Task: estimate the ML-r2SCAN+rVV10 result for Nb-Sn-Al-Ga-O glass (cation ratio Nb:Sn:Al:Ga = 36:32:21:11) (remark: a learned potential made the glass).
Answer: volumetric mass density 5.09 g/cm³

Q: What does ML-r2SCAN+rVV10 give for Ta-P-Zr-O glass (cation ratio Ta:P:Zr = 45:27:28) (remark: a learned potential made the glass)?
A: The volumetric mass density is 5.53 g/cm³.

Q: What does ML-r2SCAN+rVV10 give for amorphous Ge88Si12 oxynitride with 16% N (remark: a learned potential made the glass)?
A: The volumetric mass density is 3.83 g/cm³.

Task: estimate the ML-r2SCAN+rVV10 result for (Si0.57Ti0.43)O2 glass (remark: a learned potential made the glass).
Answer: volumetric mass density 2.74 g/cm³

Q: What does ML-r2SCAN+rVV10 give for Sn-Mg-Al-O glass (cation ratio Sn:Mg:Al = 68:17:15) (remark: a learned potential made the glass)?
A: The volumetric mass density is 5.79 g/cm³.

Q: What does ML-r2SCAN+rVV10 give for Mg26.7Si21.8O13.9N37.6 glass (remark: a learned potential made the glass)?
A: The volumetric mass density is 2.93 g/cm³.

Task: estimate the ML-r2SCAN+rVV10 result for Sn-Sr-Ge-O glass (cation ratio Sn:Sr:Ge = 46:38:16) (remark: a learned potential made the glass).
Answer: volumetric mass density 5.40 g/cm³

Q: What does ML-r2SCAN+rVV10 give for Nb-Ti-Ta-O glass (cation ratio Nb:Ti:Ta = 60:22:18) (remark: a learned potential made the glass)?
A: The volumetric mass density is 4.80 g/cm³.

Task: estimate the ML-r2SCAN+rVV10 result for Nb-doped SiO2 glass (7 cation % Nb) (remark: a learned potential made the glass).
Answer: volumetric mass density 2.35 g/cm³

Q: What does ML-DFT-r2SCAN give for amorphous Fe60Cu34P6 (remark: a learned potential made the glass)?
A: The volumetric mass density is 7.89 g/cm³.

Q: What does ML-r2SCAN+rVV10 give for amorphous Si82Mg18 oxynitride with 6% N (remark: a learned potential made the glass)?
A: The volumetric mass density is 2.43 g/cm³.

Q: What does ML-r2SCAN+rVV10 give for germanium-silicon-antimony-sulfur glass (57 at.% Ge, 7 at.% Si, 9 at.% Sb and 27 at.% S) (remark: a learned potential made the glass)?
A: The volumetric mass density is 4.32 g/cm³.

Q: What does ML-r2SCAN+rVV10 give for amorphous Sb48Ge7Se45 (remark: a learned potential made the glass)?
A: The volumetric mass density is 5.40 g/cm³.

Task: estimate the ML-r2SCAN+rVV10 result for Y-Mg-La-O glass (cation ratio Y:Mg:La = 66:24:10) (remark: a learned potential made the glass).
Answer: volumetric mass density 4.89 g/cm³

Q: What does ML-r2SCAN+rVV10 give for aluminum-magnesium-silicon-selenium glass (36 at.% Al, 28 at.% Mg, 12 at.% Si and 24 at.% Se) (remark: a learned potential made the glass)?
A: The volumetric mass density is 3.01 g/cm³.

Task: estimate the ML-r2SCAN+rVV10 result for amorphous Sn51Zn30Hf19 oxide (remark: a learned potential made the glass).
Answer: volumetric mass density 7.00 g/cm³

Q: What does ML-r2SCAN+rVV10 give for Zr16.6Sr14.5Ta6.6La3.7O36.3N22.3 glass (remark: a learned potential made the glass)?
A: The volumetric mass density is 5.68 g/cm³.

Task: estimate the ML-r2SCAN+rVV10 result for Ti21.1Si16.5O36.8N25.6 glass (remark: a learned potential made the glass).
Answer: volumetric mass density 3.47 g/cm³

Q: What does ML-r2SCAN+rVV10 give for barium-arsenic-tellurium-selenium glass (16 at.% Ba, 41 at.% As, 8 at.% Te and 35 at.% Se) (remark: a learned potential made the glass)?
A: The volumetric mass density is 4.90 g/cm³.

Task: estimate the ML-r2SCAN+rVV10 result for Si28.9Al12.4O23.5N35.2 glass (remark: a learned potential made the glass).
Answer: volumetric mass density 2.93 g/cm³

Q: What does ML-r2SCAN+rVV10 give for Sc/Zr-doped Al2O3 glass (19 cation % Sc and 4 cation % Zr) (remark: a learned potential made the glass)?
A: The volumetric mass density is 3.40 g/cm³.

Task: estimate the ML-r2SCAN+rVV10 result for amorphous La53Y37Sr10 oxide (remark: a learned potential made the glass).
Answer: volumetric mass density 5.62 g/cm³

Q: What does ML-r2SCAN+rVV10 give for Zr-Hf-Y-O glass (cation ratio Zr:Hf:Y = 48:38:14) (remark: a learned potential made the glass)?
A: The volumetric mass density is 7.00 g/cm³.

Task: estimate the ML-DFT-r2SCAN result for amorphous Co56O25Cr19 (remark: a learned potential made the glass).
Answer: volumetric mass density 7.08 g/cm³

Task: estimate the ML-r2SCAN+rVV10 result for amorphous Hf51Al46N3 oxynitride with 12% N (remark: a learned potential made the glass).
Answer: volumetric mass density 7.04 g/cm³

Task: estimate the ML-DFT-r2SCAN result for amorphous Co72B23Hf5 (remark: a learned potential made the glass).
Answer: volumetric mass density 8.95 g/cm³

Q: What does ML-r2SCAN+rVV10 give for amorphous Bi49Ta33Zr18 oxide (remark: a learned potential made the glass)?
A: The volumetric mass density is 7.94 g/cm³.

Task: estimate the ML-DFT-r2SCAN result for titanium-gallium-iron-phosphorus glass (25 at.% Ti, 14 at.% Ga, 12 at.% Fe and 49 at.% P) (remark: a learned potential made the glass).
Answer: volumetric mass density 4.74 g/cm³

Q: What does ML-r2SCAN+rVV10 give for Si-Al-B-O glass (cation ratio Si:Al:B = 49:34:17) (remark: a learned potential made the glass)?
A: The volumetric mass density is 2.34 g/cm³.

Q: What does ML-r2SCAN+rVV10 give for Ta-Ga-Nb-O glass (cation ratio Ta:Ga:Nb = 70:19:11) (remark: a learned potential made the glass)?
A: The volumetric mass density is 6.71 g/cm³.

Q: What does ML-r2SCAN+rVV10 give for germanium-antimony-tellurium glass (40 at.% Ge, 15 at.% Sb and 45 at.% Te) (remark: a learned potential made the glass)?
A: The volumetric mass density is 5.62 g/cm³.

Task: estimate the ML-r2SCAN+rVV10 result for phosphorus-tellurium-selenium glass (8 at.% P, 28 at.% Te and 64 at.% Se) (remark: a learned potential made the glass).
Answer: volumetric mass density 4.63 g/cm³